1. Mg4Al2In2HgS11 in P61, interstitial S: ML-HSE (remark: further charges may be stable) transition level above valence band (+1/0) 0.83 eV
2. W (110)/ML MoSe2: ML-r2SCAN+rVV10 unrelaxed work of separation 1.52 J/m²
3. amorphous S59Y26Sc15 oxide: ML-r²SCAN (remark: a learned potential made the glass) predicted gap with tail states 4.30 eV
4. K2Sb4O11 in C2/m: ML-r²SCAN shear modulus 43.0 GPa
5. V4Ge2N in Pbam, (122) surface: ML-RPBE adsorption energy of CO by RPBE -1.80 eV
6. β-Al1.25In0.5Ga0.25O3/β-(Al0.25Ga0.75)2O3 heterojunction, pseudomorphic on β-Al1.25Ga0.75O3(001): an ML model of a dielectric-dependent hybrid+SOC (remark: this method failed a lab check) electron barrier from the first layer into the second 0.08 eV
7. MnFe3Re3PdRu4 in R-3m, (11-23) face: ML-r²SCAN work function 4.66 eV
8. cubic RbI (100)/trigonal MgAl2C2 (0001) interface: ML-r2SCAN+rVV10 with HSE06 band edges valence offset (film less substrate) -2.30 eV
9. Li2HfO3F3 in P4/nmm: ML-r2SCAN and HSE06 static permittivity 10.9
10. Pt6CuPb in Fm-3m, (1 0 0) face: ML-r2SCAN+rVV10 surface energy 1.79 J/m2
11. Sr2PtCu2 in Immm, (1 0 0) face: ML-r²SCAN work function 2.42 eV
12. a-Se-Te-Si (26 at.% Te and 18 at.% Si, balance Se): ML-r2SCAN+rVV10 (remark: a learned potential made the glass) formation energy -0.17 eV/atom
13. Cu3AuI4 in P-43m: ML-r2SCAN+rVV10 bulk modulus 41.6 GPa
14. bilayer YGaI: ML-r2SCAN+rVV10 (remark: this method failed a lab check) work of separation 0.236 J/m²
15. amorphous B2Si2O7 on monolayer MoSe2: ML-r2SCAN with hybrid band edges (remark: a learned potential made the glass; this method failed a lab check) electron barrier 3.07 eV
16. SmInO3 in P-1, (1 1 1) face: ML-r²SCAN (remark: 4f levels left out) ionization energy 6.04 eV
17. BiMo2O7 in Pnma: ML-r2SCAN+rVV10 bulk modulus 90 GPa
18. orthorhombic GeSe (001)/cubic SrTe (100) interface: ML-r2SCAN+rVV10 with HSE06 band edges valence offset (film less substrate) 0.23 eV
19. a-P-Si-S (18 at.% Si and 13 at.% S, balance P): ML-r²SCAN (remark: a learned potential made the glass) static dielectric constant 8.1
20. amorphous SiO2/HfO2 gate stack with 75% V–25% P oxide dipole layer: ML-r²SCAN (remark: a learned potential made the glass; this method failed a lab check; the HfO2 is largely crystalline) threshold shift -0.303 V
21. Pt (111)–TiO2 (101) (anatase type) interface: ML-r2SCAN+rVV10 (remark: this method failed a lab check) work of separation 0.83 J/m²
22. a-SiO2/BiO_x/a-HfO2 (3.6×10¹⁴ Bi atoms/cm² in the interlayer): ML-r²SCAN (remark: a learned potential made the glass; this method failed a lab check; the HfO2 is largely crystalline) threshold shift -0.719 V
23. 4H-SiC (000-1)/Fe3Si interface: ML-r2SCAN with HSE06 band edges (remark: this method failed a lab check) electron barrier 1.21 eV
24. amorphous boron niobium silicon oxide (B0.9Nb0.08Si0.02O1.59): ML-r2SCAN+rVV10 (remark: a learned potential made the glass) formation energy -2.58 eV/atom